At the ML-r2SCAN+rVV10 level, single-layer PbI<sub>2</sub> contacted by Pb (111) shows an energy per unit area to separate the interface into unrelaxed slabs of 0.25 J m-2.
At the ML-HSE06 + spin-orbit coupling level, the junction between Mg<sub>0.5</sub>Cd<sub>0.5</sub>Te and Mg<sub>0.3125</sub>Cd<sub>0.6875</sub>Se, pseudomorphic on CdTe(001) (remark: this method failed a lab check) shows a valence band step from the second layer to the first layer of 0.34 eV.
According to ML-r2SCAN+rVV10, monolayer WS2 on MoSi2(110) has an energy per unit area to separate the interface into unrelaxed slabs of 0.65 J m-2.
At the ML-r²SCAN level, tetragonal Na<sub>2</sub>AuAsS<sub>4</sub> in I-4, No. 82 shows a conduction-band effective mass of 0.68 m0.
At the ML-r2SCAN+rVV10 with HSE06 band edges level, a film of rhombohedral Bi<sub>4</sub>Se<sub>3</sub> (0001) on tetragonal MgF<sub>2</sub> (110) (remark: this method failed a lab check) shows a Schottky barrier Φ<sub>n</sub> of 2.71 eV.
At the ML-r2SCAN+rVV10 level, cubic TlSb<sub>3</sub>PbBr<sub>3</sub>Cl<sub>9</sub> in Pm-3m, No. 221 shows an effective hole mass of 0.68 m0.
According to ML-r²SCAN, Mg2Y on ZnO(0001) has an interface energy per unit area of -7.08 J m-2.
According to ML-r²SCAN, the (20-1) monoclinic intermetallic MoNi<sub>2</sub>Pd<sub>6</sub> surface in C2/m, No. 12 has a vacuum work function of 4.84 eV.
At the ML-r2SCAN+rVV10 with HSE06 band edges level, rhombohedral RbSmSe<sub>2</sub> (10-14) covered by trigonal SrMg<sub>2</sub>As<sub>2</sub> (0001), lattice match 2 (remark: 4f levels left out) shows a valence band step from the substrate to the film of 1.02 eV.
According to ML-r2SCAN+rVV10, a neutral Ba vacancy defect (Vac<sub>Ba</sub>) in cubic barium antimonide BaSb in Fm-3m, No. 225 (μ_Ba at the Ba-rich limit) has an energy of formation of 4.52 eV.
According to ML-r2SCAN+rVV10, monoclinic intermetallic ScMgBi<sub>5</sub> in C2, No. 5 has an estimated E<sub>gap</sub> of 0.00 eV.
According to ML-r2SCAN+rVV10, the (011) surface of Sc4GeTe3 in P2/c has an E<sub>surf</sub> of 0.85 J m-2.
At the ML-r2SCAN0 level, orthorhombic barium lead lutetium oxide Ba<sub>24</sub>Pb<sub>11</sub>LuO<sub>36</sub> in Pmmm, No. 47 shows an estimated E<sub>gap</sub> of 1.20 eV.
At the ML-r²SCAN level, the (111) pyrochlore iridate Nd<sub>2</sub>Ir<sub>2</sub>O<sub>7</sub> surface shows an E<sub>surf</sub> of 1.38 J m-2.
At the ML-r2SCAN+D3 level, a-Si<sub>26</sub>Sb<sub>20</sub>Te<sub>14</sub>Se<sub>40</sub> (remark: a learned potential made the glass) shows a ΔE<sub>form</sub> of -0.17 eV atom⁻¹.
At the ML-r2SCAN+rVV10 level, hexagonal Zn (0001) with a trigonal TiSe<sub>2</sub> (0001) overlayer (remark: this method failed a lab check) shows a work of separation (WoS) of 0.63 J m-2.
At the ML-r2SCAN+rVV10 with HSE06 band edges level, I4/mmm Ba2ZrS4(001) on Pm-3m KZnF3(100) shows a valence band step from the substrate to the film of 2.84 eV.
According to ML-r2SCAN+rVV10 with HSE06 band edges, a film of hexagonal Mg (10-11) on cubic TiPtSn (100) (remark: this method failed a lab check) has a Schottky barrier Φ<sub>n</sub> of 0.59 eV.
According to ML-r2SCAN with HSE06's shift, a-Ge<sub>41</sub>Al<sub>12</sub>Si<sub>10</sub>Te<sub>37</sub> (remark: a learned potential made the glass; this method failed a lab check) has an estimated band gap energy by the Tauc method of 0.69 eV.
According to ML-r2SCAN+rVV10, monoclinic Ta(CN<sub>2</sub>)N in C2/m, No. 12 has an effective hole mass of 1.22 m0.
At the ML-HSE06 + spin-orbit coupling level, the junction between InP<sub>0.9375</sub>As<sub>0.0625</sub> and Ga<sub>0.8125</sub>Al<sub>0.1875</sub>Sb, pseudomorphic on In<sub>0.25</sub>Al<sub>0.75</sub>Sb(001) (remark: this method failed a lab check) shows a conduction band step from the first layer to the second layer of 0.55 eV.
According to ML-r2SCAN+D3, a-Ge<sub>22</sub>Ga<sub>11</sub>S<sub>67</sub> (remark: a learned potential made the glass) has an estimated E<sub>gap</sub> (excl. tail states) of 2.17 eV.
At the ML-r²SCAN level, crystalline NiPt on a-ZrO<sub>2</sub> (remark: a learned potential made the glass) shows a work per unit area to separate the interface without relaxation of 1.45 J m-2.
At the ML-r2SCAN with HSE06 band edges level, ScRe2 on ZnTe(001) (remark: this method failed a lab check) shows a Schottky barrier Φ<sub>n</sub> of 1.05 eV.
At the ML model of an optimally tuned hybrid with spin-orbit coupling level, monoclinic Mg<sub>6</sub>In<sub>17</sub>Hg<sub>2</sub>Bi<sub>3</sub>S<sub>38</sub> in P2/m, No. 10 shows an estimated E<sub>gap</sub> of 1.77 eV.
According to ML-r2SCAN+rVV10, a-Sn<sub>43</sub>Ge<sub>9</sub>Se<sub>34</sub>S<sub>14</sub> (remark: a learned potential made the glass) has a mass density of 5.11 g cm⁻³.
According to ML-r2SCAN+rVV10, Pmc21 AlInN2(100) [wurtzite (11-20)] on 4H SiC(11-20) (remark: this method failed a lab check) has a work of separation (WoS) of 4.16 J m-2.
According to ML-r²SCAN, tetragonal niobium oxide Nb<sub>5</sub>O<sub>6</sub> in P4/mmm, No. 123 has a resistivity ρ at 300 K of 54 μΩ cm.
At the ML model of a dielectric-dependent hybrid + spin-orbit coupling level, SrZr0.5Hf0.5O3/CaZrO3 on Na0.5Ag0.5Ta0.5Nb0.5O3(001) (remark: this method failed a lab check) shows a valence band step from the second layer to the first layer of -0.04 eV.
According to ML-r²SCAN, argyrodite-type Ag<sub>8</sub>TiS<sub>6</sub> has a rigidity modulus of 12.2 GPa.
At the ML-r²SCAN level, monoclinic CaBe<sub>3</sub>Te<sub>2</sub>Pd<sub>2</sub>O<sub>12</sub> in C2/c, No. 15 shows a compression modulus of 158 GPa.
At the ML-HSE level, a Nd substitutional on Sr (Nd<sub>Sr</sub>) in tetragonal mercury strontium sulfide Hg<sub>3</sub>SrS<sub>4</sub> in I-42m, No. 121 (remark: further charges may be stable; 4f levels left out) shows a (0/+) thermodynamic transition level above the valence band edge of 1.23 eV.